Machine-learning estimates (not calculations)

ML-r2SCAN gives the (112) surface of Cu<sub>9</sub>NbSc<sub>2</sub> (space group P4/mmm) a work function φ of 4.1 eV.
ML-r2SCAN with hybrid band edges gives amorphous Mg0.9Sn0.1O1.1 on 4H-SiC (remark: a learned potential made the glass; this method failed a lab check) a conduction-band offset ΔE<sub>c</sub> (Mg<sub>0.9</sub>Sn<sub>0.1</sub>O<sub>1.1</sub> relative to 4H-SiC) of -0.7 eV.
ML-r2SCAN predicts that Y2GeO5 (space group Pnma) (at 300 K) has a κ<sub>L</sub> (isotopically pure) of 9 W m-1 K-1.
ML-r2SCAN predicts that Ba2In3Sn4 (space group C2/m) has a compression modulus of 36 GPa.
ML-r2SCAN gives amorphous (SiO<sub>2</sub>)<sub>0.636</sub>(La<sub>2</sub>O<sub>3</sub>)<sub>0.136</sub>(MgO)<sub>0.227</sub> (remark: a learned potential made the glass) a formation energy of -3.1 eV/atom.
ML-r2SCAN predicts that Si(100) with a LaS overlayer, with Al segregation has a specific interfacial energy of 0.8 J/m2.
ML-r2SCAN gives ScZr<sub>2</sub>Hf<sub>15</sub>N<sub>13</sub> (space group Immm) a resistivity ρ at 300 K of 42 μΩ·cm.
ML-r2SCAN+rVV10 predicts that amorphous (SiO<sub>2</sub>)<sub>0.512</sub>(Y<sub>2</sub>O<sub>3</sub>)<sub>0.163</sub>(TiO<sub>2</sub>)<sub>0.326</sub> (remark: a learned potential made the glass) has a formation energy of -3.3 eV/atom.
ML-r2SCAN predicts that the (101) surface of Ta<sub>2</sub>Os<sub>3</sub>B<sub>6</sub> (space group Cmmm) has a work function φ of 4.7 eV.
ML-HSE06 + SOC gives the Al<sub>0.875</sub>In<sub>0.125</sub>As–Ge<sub>0.03125</sub>Si<sub>0.96875</sub> heterointerface (substrate: MgS(110)) (remark: this method failed a lab check) a conduction-band offset (Si<sub>0.96875</sub>Ge<sub>0.03125</sub> minus In<sub>0.125</sub>Al<sub>0.875</sub>As) of -0.3 eV.
ML-r2SCAN gives La2AgIn3 (space group Pmm2) a resistivity ρ at 300 K of 61 μΩ·cm.
ML-HSE06 + SOC gives the In<sub>0.125</sub>Al<sub>0.875</sub>As<sub>0.0625</sub>Sb<sub>0.9375</sub>–GaSb heterointerface (substrate: GaSb(001)) (remark: this method failed a lab check) a conduction-band offset (GaSb minus In<sub>0.125</sub>Al<sub>0.875</sub>As<sub>0.0625</sub>Sb<sub>0.9375</sub>) of -0.4 eV.
ML-r2SCAN+rVV10 with HSE06 band edges gives F-43m CdS(110) on P-3m1 La2O3(0001), fit 2 a valence-band offset (CdS minus La<sub>2</sub>O<sub>3</sub>) of 0.6 eV.
ML-r2SCAN gives the (001) surface of Ba6ZrVCo7Sn7 (space group I4mm) a work function φ of 1.8 eV.
an ML model of a learned potential gives amorphous Si<sub>0.72</sub>Y<sub>0.23</sub>Al<sub>0.05</sub>O<sub>1.284</sub>N<sub>0.384</sub> a specific mass of 3.2 g/cm³.
ML-rev-vdW-DF2 predicts that Ga<sub>2</sub>MgF<sub>6</sub> (space group C2/c) has a predicted electronic band gap of 4.1 eV.
ML-r2SCAN gives PdNiSr (space group Pnma) a predicted electronic band gap of 0.0 eV.
ML-r2SCAN+rVV10 gives the (101) surface of Li2ZrI6 (space group P42/mnm) an ionization potential (IP) of 6.3 eV.
ML-r2SCAN predicts that the (20-21) surface of ordered Cs<sub>0.5</sub>Rb<sub>0.5</sub>H (space group P6<sub>3</sub>/mmc) has a surface formation energy of 0.2 J/m2.
ML-r2SCAN gives NbAlPtO<sub>6</sub> (space group P4<sub>2</sub>nm) a formation energy of -2.2 eV/atom.
ML-r2SCAN with HSE06 band edges gives Si(100) with a ZrN overlayer (remark: this method failed a lab check) a Φ<sub>Bn</sub> of 0.5 eV.
ML-HSE06 + SOC gives MgS/Al0.0625Ga0.9375As on Hg0.375Mg0.625S(001) (remark: this method failed a lab check) a conduction-band offset (Al<sub>0.0625</sub>Ga<sub>0.9375</sub>As minus MgS) of -0.6 eV.
ML-r2SCAN+rVV10 with HSE06 band edges gives Co<sub>2</sub>Si(001) [Pnma]/CdF<sub>2</sub>(110) [Fm-3m] (remark: this method failed a lab check) a Φ<sub>Bn</sub> of 0.4 eV.
ML-r2SCAN+U predicts that NiLa<sub>4</sub>O<sub>8</sub> (space group Cmmm) has an effective mass of holes of 2.8 m_0.